Machine-learning estimates for real and hypothetical materials (not first-principles results):

KAu(SO₄)₂ (space group P2₁/c) was studied in ML-r2SCAN, where its ZPVE equals 89 meV atom⁻¹. Within ML-r2SCAN, sodium orthoplumbate (Na₄PbO₄) (space group P1̄) is found to have a ZPVE of 47.8 meV atom⁻¹. Tl₂Mn₃Cl₈ (space group R3̄m) was studied in ML-r2SCAN+U, where its ZPVE equals 24.7 meV atom⁻¹. bismuth diselenide (BiSe₂) (space group C2/m) was studied in ML-r2SCAN+rVV10, where its ZPVE equals 20.7 meV atom⁻¹. Within ML-r2SCAN, Ag8Te3Au2S4O9 (space group Cc) is found to have a ZPVE of 43.3 meV atom⁻¹. ScAg₃Te₃ (space group R3̄) was studied in ML-r2SCAN+rVV10, where its ZPVE equals 18.5 meV atom⁻¹. TaO (space group Pm-3m) was studied in ML-r2SCAN, where its ZPVE equals 56.7 meV atom⁻¹. Within ML-r2SCAN, Cu₂Rh₃HfS₈ (space group Pmna) is found to have a ZPVE of 43.6 meV atom⁻¹. Ca₂Y₂SnGeTe₇ (space group Pm) was studied in ML-r2SCAN, where its ZPVE equals 19.5 meV atom⁻¹. Within ML-r2SCAN, Nb5N6 (space group P63/mcm) is found to have a ZPVE of 72.6 meV atom⁻¹. Within ML-r2SCAN, VRe₄Ge₄ (space group I4/m) is found to have a ZPVE of 34.2 meV atom⁻¹. Within ML-r2SCAN, Zn₂(PO₄)(ONa) (space group P1̄) is found to have a ZPVE of 76 meV atom⁻¹. RaCN₇ (space group P4̄2₁c) was studied in ML-r2SCAN, where its ZPVE equals 113 meV atom⁻¹. Within ML-r2SCAN, Ag2MgSiS4 (space group I4mm) is found to have a ZPVE of 40.9 meV atom⁻¹. Within ML-r2SCAN, Ba₂GaTaO₆ (space group I4/m) is found to have a ZPVE of 56.8 meV atom⁻¹. ZnCr₅S₈ (space group I4̄m2) was studied in ML-r2SCAN, where its ZPVE equals 45.8 meV atom⁻¹. Within ML-r2SCAN, KLiGeO₃ (space group Pna2₁) is found to have a ZPVE of 67.4 meV atom⁻¹. Within ML-r2SCAN, Sr2CoH6 (space group Fm-3m) is found to have a ZPVE of 139 meV atom⁻¹. RbTlFe₂Cl₆ (space group Cm) was studied in ML-r2SCAN+U+rVV10, where its ZPVE equals 25.3 meV atom⁻¹. La₃Pt₄Zn₄ (space group Immm) was studied in ML-r2SCAN, where its ZPVE equals 19.8 meV atom⁻¹. Within ML-r2SCAN, LiMg₃AlSi₃Te₁₄ (space group C2/c) is found to have a ZPVE of 27.6 meV atom⁻¹. Ba₄Sb₂O₉ (space group P2₁/c) was studied in ML-r2SCAN, where its ZPVE equals 53.6 meV atom⁻¹. Within ML-r2SCAN, K₂ZnSi₂O₆ (space group Fdd2) is found to have a ZPVE of 77 meV atom⁻¹. ordered Na₇Li₇Mn₂Se₄.₅S₄.₅ (space group Cc) was studied in ML-r2SCAN, where its ZPVE equals 37.6 meV atom⁻¹.